Calculated results with some random noise added

Crystal  Space group  Case  Theory  Remark  Result
zircon-type HfSiO4  -  Si–N complex (Si_{Hf}–N_{O})  approximate HSE06 hybrid DFT  -  association energy (N_{O} (q = +3) + Si_{Hf} (q = 0) -> (N_{O}–Si_{Hf}) (q = +3), energy released on pairing) 4.04 eV
cubic diamond (C)  -  vacancy–B complex (V_{C}–B_{C})  approximate HSE06 hybrid DFT  B_C–v_C(-3) may not be converged  association energy (B_{C} (q = -1) + V_{C} (q = -2) -> (B_{C}–V_{C}) (q = -3), energy released on pairing) -0.95 eV
wurtzite AlN  -  Si–B complex (Si_{Al}–B_{Al})  approximate HSE06 hybrid DFT  -  association energy (B_{Al} (q = 0) + Si_{Al} (q = -1) -> (B_{Al}–Si_{Al}) (q = -1), energy released on pairing) 0.92 eV
3C-SiC  -  O–O complex (O_{C}–O_{C})  approximate HSE06 hybrid DFT  -  association energy (Fermi level at the conduction band minimum, energy released on pairing) 0.85 eV
alpha-quartz SiO2  P3221, #154  Cu–C complex (Cu_{i}–C_{O})  approximate HSE06 hybrid DFT  -  association energy (C_{O} (q = -2) + Cu_{i} (q = +1) -> (C_{O}–Cu_{i}) (q = -1), energy released on pairing) 3.11 eV
diamond cubic Si  Fd-3m, #227  Sn–Bi complex (Sn_{Si}–Bi_{Si})  approximate HSE06 hybrid DFT  -  association energy (Fermi level at the valence band maximum, energy released on pairing) 0.08 eV
α-Al2O3  R-3c, #167  N–Ga complex (N_{O}–Ga_{Al})  approximate HSE06 hybrid DFT  -  association energy (Ga_{Al} (q = 0) + N_{O} (q = -1) -> (Ga_{Al}–N_{O}) (q = -1), energy released on pairing) 0.02 eV
wurtzite BeO  P63mc  B on Be's site next to F on O's site  approximate HSE06 hybrid DFT  B_Be–F_O can rearrange into a lower defect  association energy (B_{Be} (q = +1) + F_{O} (q = +1) -> (B_{Be}–F_{O}) (q = +2), energy released on pairing) -1.47 eV
wurtzite GaN  P63mc, #186  F–B complex (F_{i}–B_{Ga})  approximate HSE06 hybrid DFT  B_Ga–F_i(+1) can rearrange into a lower defect; B_Ga–F_i can rearrange into a lower defect; the host may rearrange around B_Ga–F_i(+1); F_i can rearrange into a lower defect  association energy (Fermi level at the valence band maximum, energy released on pairing) 1.32 eV
zinc-blende Si0.5Ge0.5  -  B–B complex (B_{Si}–B_{Ge}), modeled as an ordered alloy  approximate HSE06 hybrid DFT  B_Si(-1) can rearrange into a lower defect  association energy (neutral pair from neutral constituents, energy released on pairing) -0.76 eV
zinc-blende GaAs  -  vacancy–Cu complex (V_{As}–Cu_{Ga})  approximate HSE06 hybrid DFT  v_As can rearrange into a lower defect  association energy (neutral pair from neutral constituents, energy released on pairing) 2.21 eV
β-Ga2O3  C2/m, #12  Cl–Be complex (Cl_{O}–Be_{Ga})  approximate HSE06 hybrid DFT  -  association energy (neutral pair from neutral constituents, energy released on pairing) 4.07 eV
HfO2  Pca21  Sr on Hf's site next to Y on Hf's site  approximate HSE06 hybrid DFT  -  association energy (neutral pair from neutral constituents, energy released on pairing) 0.53 eV
HfZrO4  Pc  Al on Hf's site next to Si on Hf's site, an ordered alloy  approximate HSE06 hybrid DFT  the host may rearrange around Al_Hf–Si_Hf(+2); the host may rearrange around Al_Hf(+1)  association energy (Al_{Hf} (q = +1) + Si_{Hf} (q = +1) -> (Al_{Hf}–Si_{Hf}) (q = +2), energy released on pairing) 0.41 eV
quartz-type GeO2  -  Y–Hf complex (Y_{Ge}–Hf_{Ge})  approximate HSE06 hybrid DFT  the host may rearrange around Hf_Ge–Y_Ge(+1); a lower state of Hf_Ge–Y_Ge(+1) may be missing; Y_Ge can rearrange into a lower defect; the host may rearrange around Y_Ge(+1)  association energy (Hf_{Ge} (q = 0) + Y_{Ge} (q = +1) -> (Hf_{Ge}–Y_{Ge}) (q = +1), energy released on pairing) 0.19 eV
CuAu-I ordered InGaAs2  P-4m2  interstitial H next to interstitial H, an ordered alloy  approximate HSE06 hybrid DFT  -  association energy (Fermi level in the middle of the gap, energy released on pairing) 0.73 eV
diamond-cubic Ge  Fd-3m, #227  F–Sn complex (F_{i}–Sn_{Ge})  approximate HSE06 hybrid DFT  -  association energy (Fermi level in the middle of the gap, energy released on pairing) -0.03 eV
wurtzite ZnO  -  vacancy–S complex (V_{Zn}–S_{O})  approximate HSE06 hybrid DFT  S_O–v_Zn can rearrange into a lower defect  association energy (neutral pair from neutral constituents, energy released on pairing) 2.92 eV
A-type La2O3  -  Hf–F complex (Hf_{La}–F_{O})  approximate HSE06 hybrid DFT  a level of F_O(0) may be missing  association energy (F_{O} (q = 0) + Hf_{La} (q = -1) -> (F_{O}–Hf_{La}) (q = -1), energy released on pairing) -0.01 eV
BN  F-43m  Mg on B's site next to S on N's site  approximate HSE06 hybrid DFT  -  association energy (Fermi level at the conduction band minimum, energy released on pairing) 0.42 eV
sphalerite-type CdTe  -  H–P complex (H_{i}–P_{Te})  approximate HSE06 hybrid DFT  -  association energy (Fermi level at the conduction band minimum, energy released on pairing) 1.32 eV
β-Si3N4  P63/m  B on Si's site next to interstitial H  approximate HSE06 hybrid DFT  -  association energy (B_{Si} (q = -1) + H_{i} (q = -1) -> (B_{Si}–H_{i}) (q = -2), energy released on pairing) -0.24 eV
zinc-blende ZnSe  -  H–Al complex (H_{i}–Al_{Zn})  approximate HSE06 hybrid DFT  -  association energy (neutral pair from neutral constituents, energy released on pairing) 2.86 eV
cubic GaP  -  vacancy–O complex (V_{Ga}–O_{P})  approximate HSE06 hybrid DFT  v_Ga can rearrange into a lower defect  association energy (O_{P} (q = +1) + V_{Ga} (q = -1) -> (O_{P}–V_{Ga}) (q = 0), energy released on pairing) 2.26 eV
monoclinic ZrO2  -  Ca–Ca complex (Ca_{Zr}–Ca_{Zr})  approximate HSE06 hybrid DFT  -  association energy (Fermi level in the middle of the gap, energy released on pairing) -0.78 eV
cubic Y2O3  Ia-3, #206  O–Hf complex (O_{i}–Hf_{Y})  approximate HSE06 hybrid DFT  -  association energy (Hf_{Y} (q = 0) + O_{i} (q = -2) -> (Hf_{Y}–O_{i}) (q = -2), energy released on pairing) -0.13 eV
CaF2  Fm-3m  Y on Ca's site next to a vacancy of Ca  approximate HSE06 hybrid DFT  the host may rearrange around Y_Ca–v_Ca(+1); the host may rearrange around v_Ca(0)  association energy (Y_{Ca} (q = +1) + V_{Ca} (q = 0) -> (Y_{Ca}–V_{Ca}) (q = +1), energy released on pairing) 0.31 eV
zinc-blende AlAs  F-43m  vacancy of Al next to a vacancy of As  approximate HSE06 hybrid DFT  v_Al can rearrange into a lower defect  association energy (V_{Al} (q = -3) + V_{As} (q = +1) -> (V_{Al}–V_{As}) (q = -2), energy released on pairing) 2.81 eV